Surrogate-model predictions

At the ML-predicted HSE level, Fe migration by the interstitial mechanism in GeO2 (P3121) (α-quartz, charge 0) shows a migration barrier of 0.4 eV.
According to ML-r²SCAN, Se migration by the vacancy mechanism in HfO2 (Pca21) (polar orthorhombic, on O's site, paired with a vacancy of O, charge +2) has a migration barrier of 1.89 eV.
At the surrogate r²SCAN level, diffusion of the C_O-v_O complex in bixbyite Sc2O3 (neutral charge state) shows a migration barrier of 2.05 eV.
According to ML-r²SCAN, Hf migration by the vacancy mechanism in YOF (R-3m) (rhombohedral, on Y's site, paired with a vacancy of Y, charge -2) has a migration barrier of 3.34 eV.
According to surrogate r²SCAN, C migration by the vacancy mechanism in Ga2O3 (C2/m) (β-phase, on O's site, paired with a vacancy of O, charge -2) has a migration barrier of 3.53 eV.
At the estimated r²SCAN level, diffusion of the Sb_Cu-v_Cu complex in fcc Cu shows a migration barrier of 0.85 eV.
According to ML-estimated r²SCAN, Co migration by the interstitial mechanism in SiC (F-43m) (3C, charge 0) has a migration barrier of 1.77 eV.
According to estimated HSE, Fe migration by the interstitial mechanism in AlN (P63mc) (wurtzite, charge +3) has a migration barrier of 2.05 eV.
At the estimated r²SCAN level, diffusion of the K_C-v_C complex in rock salt TaC shows a migration barrier of 3.73 eV.
At the estimated HSE level, Pd_i migration in zinc blende ZnTe (2+ charge state) shows a migration barrier of 0.8 eV.
According to estimated r²SCAN, Re migration by the interstitial mechanism in YF3 (Pnma) (orthorhombic, charge +2) has a migration barrier of 1.95 eV.
According to ML-predicted r²SCAN, Ga_i migration in α-quartz SiO2 (neutral charge state) has a migration barrier of 0.69 eV.